Zr3Co8Al [#156] was studied in ML-r2SCAN meta-GGA, where its electron spin polarisation at εF equals -36 %.
Ge on Al's site in InAl3As4 [P-43m] (in the growth that favours it most) was studied in ML-r2SCAN with HSE06 band edges (remark: further charges may be stable), where its E_f(q = -1, EF = E_VBM) equals 3.2 eV.
lanthanum stannate (La2Sn2O7) [#14] was studied in ML-r2SCAN meta-GGA, where its phonon zero-point energy EZP equals 59 meV/atom.
Ca3Mg2La4 [#12] was studied in ML-r2SCAN meta-GGA, where its ε″ (interband, 1.5 eV) equals 26.
NaSbO2(OH)2 [#14] (evaluated at temperature T = 300 K) was studied in ML-r2SCAN meta-GGA, where its median phonon group velocity (heat-carrying modes) equals 2.9 km s⁻¹.
Pd3PtZn3 [#186] was studied in ML-r2SCAN meta-GGA, where its absorption cross section per particle volume (C_abs/V) for a small sphere immersed in water, 400 to 700 nm equals 19 μm²/μm³.
Within ML-r2SCAN meta-GGA, Ta4AlC3 [P63/mmc] is found to have a 450 nm reflectance of 55 %.
Within ML-r2SCAN meta-GGA, Li6Zn3Ta2O11 [#51] (evaluated at temperature T = 300 K) is found to have a % of heat-carrying phonon scattering from 4ph processes of 9.
Mg2In3CoPd4 [#139] was studied in ML-r2SCAN meta-GGA, where its ε″ (interband, 1.5 eV) equals 18.
Y3MgAl8 [#191] was studied in ML-r2SCAN meta-GGA, where its universal anisotropic index equals 0.17.
Within ML-r2SCAN meta-GGA, a (111)-oriented surface of manganese aluminium boride (Mn2AlB2) [#65] is found to have a scalar surface stress ½ Tr f (positive if tensile) of 2.5 N/m.
Within ML-r2SCAN+rVV10, Na2TiV2S6 [P21/m] is found to have a θ_Debye of 379 K.